Estimates, from a fitted model

# ML-estimated Debye temperature Θ_D [kelvins]; ML-estimated thermal conductivity [W/m·K]; ML-estimated linear coefficient of thermal expansion [ppm/K]; ML-estimated heat of formation [eV atom⁻¹]; ML-estimated volume per atom [Å³/atom]
Co0.3Ni0.7Se2 = 300 2.79 13.3 -0.36 17.64
B7ClLaO18 = 400 4.73 14.7 -2.12 13.72
Ti3Al0.29Ga0.71 = 440 6.6 10.5 -0.31 16.62
Ir4Na2O = 260 15.3 11.6 -0.32 14.94
Y5Ca2O12 = 490 4.06 11.0 -3.44 13.71
Tm2Sc2Al = 260 9.2 12.0 -0.29 24.8
GeSb4Se7 = 200 0.73 17.2 -0.27 26.2
Ni3Ge2Te6 = 190 8.0 14.5 -0.24 23.1